Values estimated by a neural network for materials that may not exist (not simulated directly):

We ran ML-HSE06 + spin-orbit coupling on GaP/Al0.375Ga0.625As0.75Sb0.25 on GaP(001) (remark: this method failed a lab check) and found that its valence band offset E_v(first layer) − E_v(second layer) is -0.95 eV. We ran ML-r²SCAN+rVV10 on amorphous Ge47Mg45Zr8 oxide (remark: a learned potential made the glass) and found that its tensile modulus is 101 GPa. We ran ML-r²SCAN+rVV10 with HSE06 band edges on the CaCO3(10−14)–TiN(001) interface and found that its E_c − E_F at the interface is 2.23 eV. When amorphous (Al2O3)0.4(La2O3)0.267(SiO2)0.333 is calculated with ML-r2SCAN meta-GGA (remark: a learned potential made the glass), the estimated band gap including tail states is 4.30 eV. When the neutral point defect v_{Cu} in tricopper silicide (No. 59) (Cu-rich chemical potentials) is calculated with ML-r2SCAN meta-GGA, the energy of formation is 0.58 eV. We ran ML-r2SCAN meta-GGA on amorphous Fe57Co32P11 (remark: a learned potential made the glass) and found that its mass density ρ_m is 7.73 g/cm^3. When a BaNb2O6(021) [C222_1]/GaAs(110) [F-43m] junction, fit 2 is calculated with ML-r²SCAN+rVV10 with HSE06 band edges, the valence band offset E_v(film) − E_v(substrate) is -3.78 eV. We ran ML-r2SCAN meta-GGA on NaAs3S8 (No. 147) and found that its lattice contribution to the thermal conductivity at 300 K (directional average, single isotope per element, r2SCAN + BTE) is 0.70 W m⁻¹ K⁻¹. We ran ML-r²SCAN, quasi-harmonic to first order on LiHfRuSi (F-43m) and found that its mean linear thermal expansion coefficient at 300 K from r2SCAN is 10.8 ×10⁻⁶ K⁻¹. We ran ML-r²SCAN+D4 on molybdic anhydride (No. 62) (remark: without LO-TO splitting) and found that its highest optical phonon frequency at Γ is 1026 cm^-1. When Si9V4Co (No. 194) is calculated with ML-r2SCAN meta-GGA, the ω_p is 2.19 eV. We ran ML-r2SCAN meta-GGA on TiSi on AlN(000-1) and found that its areal energy density of the interface is 2.26 J m-2.